Output of a DFT surrogate for possibly hypothetical materials (not first-principles results):

When the point defect V_Sb in AgCuNa₄Sb₂ (Pmma) is calculated with ML-r²SCAN with HSE06 band edges (remark: further charges may be stable), the (0/−) acceptor level above the valence band is 1.14 eV. When CrB-type VB (101) covered by Zr (0001) is calculated with ML-r²SCAN+rVV10 (remark: this method failed a lab check), the interfacial work of separation is 4.45 J m⁻². When the point defect Sc_K in VBaKS₄ (P2₁/m) (growth conditions giving the lowest defect formation energy) is calculated with ML-r²SCAN+rVV10 with HSE06 band edges (remark: further charges may be stable), the formation energy (EF = Eg/2) is 1.79 eV. When a Rh₂Sn contact on c-BN (001) is calculated with ML-r²SCAN with HSE06 band edges (remark: this method failed a lab check), the Schottky barrier to the conduction band is 3.68 eV. When bilayer MnTa is calculated with ML-r²SCAN+rVV10 (remark: this method failed a lab check), the work of adhesion is 0.411 J m⁻². When SrTlNaCl₆ (P3̄1c) is calculated with ML-r²SCAN and r²SCAN+rVV10, the ε_inf is 2.97. When TlSiSe₃ (R3̄) is calculated with ML-r²SCAN+rVV10, the formation enthalpy is -0.39 eV atom⁻¹. When Fdd2 Ag2O3(010) on P-4m2 CdZnTe2(100) [zincblende (110)], fit 2 is calculated with ML-r²SCAN+rVV10 with HSE06 band edges, the VBO (Ag₂O₃ relative to CdZnTe₂) is -1.23 eV. When Nb3Sn on AlSb(001) is calculated with ML-r²SCAN with HSE06 band edges (remark: this method failed a lab check), the Schottky barrier to the conduction band is 1.01 eV. When RbAcTe₂Au₂O₁₀ (P1) is calculated with ML-DFT (r2SCAN), the predicted bandgap energy is 1.31 eV. We ran ML-DFT (r2SCAN) on amorphous In-Te-Se-Ge (37 at.% Te, 21 at.% Se and 5 at.% Ge, balance In) (remark: a learned potential made the glass) and found that its static dielectric constant is 20.4. When amorphous Fe-Nb-Si (17 at.% Nb and 9 at.% Si, balance Fe) is calculated with ML-DFT (r2SCAN) (remark: a learned potential made the glass; the modulus is about 15% above a fully relaxed glass's), the Young's modulus is 147 GPa. We ran ML-r²SCAN+rVV10 on Be₂AgBTe₄ (I4̄2m) and found that its hole mass is 0.42 m₀. We ran ML-DFT (r2SCAN) on Pt3In on amorphous HfO2 (remark: a learned potential made the glass; this method failed a lab check) and found that its eWF is 4.72 eV. We ran ML-DFT (r2SCAN) on Hf₄Pd₃SrO₁₂ (Im3̄) and found that its electron effective mass is 1.99 m₀. We ran ML-r²SCAN+rVV10 on NbS₂/ZrNCl monolayer and found that its Wad (unrelaxed) is 0.24 J m⁻². When NbSe₂/ZrSe₃ monolayer is calculated with ML-r²SCAN+rVV10, the Wad (unrelaxed) is 0.30 J m⁻². We ran ML-r²SCAN+rVV10 on amorphous zinc germanium tungsten oxide (Zn₀.₅₄Ge₀.₂₉W₀.₁₇O₁.₆₃) (remark: a learned potential made the glass) and found that its Young's modulus is 68 GPa. When W₂MoNi₁₈Nb₂Hf (C2/m) is calculated with ML-DFT (r2SCAN), the incompressibility is 242 GPa. We ran ML-r²SCAN+rVV10 on bilayer ScPS₄ (remark: this method failed a lab check) and found that its work of adhesion is 0.229 J m⁻². We ran ML-r²SCAN+rVV10 on a bcc Na (100)/tetragonal AlInP₂ (100) [zincblende (110)] junction (remark: this method failed a lab check) and found that its interfacial work of separation is 0.91 J m⁻². When Ru₃Al₂Y₄O₁₅ (P4̄2m) is calculated with ML-PBEsol+U, the ε_inf is 6.96. When the erbium–sodium anti-site defect pair in ErNaO₂ (P2₁/c) (charge: 0) is calculated with ML-DFT (r2SCAN), the site-exchange energy for two neighboring atoms is 1.49 eV. When C2/c Nb2O5(100) on P41212 SiO2(001) is calculated with ML-r²SCAN+rVV10 (remark: this method failed a lab check), the interfacial work of separation is 2.60 J m⁻².